Surrogate-model predictions for possibly hypothetical materials (not simulated directly).

In(001)/1L MoS2 contact by ML-r²SCAN+rVV10 → unrelaxed work of separation W_sep 0.43 J/m²
Cr(100)/1L HfSe2 contact by ML-r²SCAN+rVV10 → unrelaxed work of separation W_sep 2.44 J/m²
Cu3Au(111)/1L MoS2 contact by ML-r²SCAN+rVV10 → unrelaxed work of separation W_sep 0.84 J/m²
Pt3Sn(111)/1L α-In2Se3 (tetrahedral In down) contact by ML-r²SCAN+rVV10 → unrelaxed work of separation W_sep 0.49 J/m²
TaSe2/1L SnS contact by ML-r²SCAN+rVV10 → unrelaxed work of separation W_sep 0.38 J/m²
Cu(111)/1L PdSe2 contact by ML-r²SCAN+rVV10 → unrelaxed work of separation W_sep 1.87 J/m²
Pd(111)/1L MoS2 contact by ML-r²SCAN+rVV10 → unrelaxed work of separation W_sep 1.46 J/m²
Ir(100)/1L WS2 contact by ML-r²SCAN+rVV10 → unrelaxed work of separation W_sep 1.66 J/m²
Cu(111)/1L InSe contact by ML-r²SCAN+rVV10 → unrelaxed work of separation W_sep 0.76 J/m²
RhTe2/1L MoSSe (Se side down) contact by ML-r²SCAN+rVV10 → unrelaxed work of separation W_sep 0.32 J/m²
HfSiS/1L MoSSe (Se side down) contact by ML-r²SCAN+rVV10 → unrelaxed work of separation W_sep 0.30 J/m²
Ti3C2Cl2/1L GaTe contact by ML-r²SCAN+rVV10 → unrelaxed work of separation W_sep 0.21 J/m²